Wherever a method is named below, the value is a machine-learned estimate of what it would give, not a calculation or measurement. Some random noise has been added.

If you need the binding energy (neutral pair relative to its separate neutral parts, positive if bound) for the 1NN complex of Ba occupying one B site with interstitial vanadium in BAs, ML-predicted HSE06 gives 2.45 eV.
The table lists the ML-predicted HSE06 pair binding energy (neutral charge states, negative if unbound) for Zr on the In sublattice as a nearest neighbour of interstitial H in InP as about 1.2 eV.
Next is Bi on the In sublattice and substitutional Br on the O site on neighbouring sites in In2O3 (Ia-3), where ML-predicted HSE06 puts the binding energy (cost of moving the two defects far apart, all species neutral) at 0.1 eV.
ML-predicted HSE06 | an extra Pd atom between lattice sites directly beside substitutional Cl on the O site in cuprite Cu2O (remark: all defects neutral) | defect-defect binding energy | 0.8 eV
Result for Fe occupying one Ga site and an extra Mo atom between lattice sites in adjacent positions in the In0.5Ga0.5As, with In and Ga in alternate (001) planes (the real alloy is mostly random) lattice, ML-predicted HSE06 level, pair binding energy (energy of the isolated neutral defects minus that of the neutral pair): 1.73 eV.
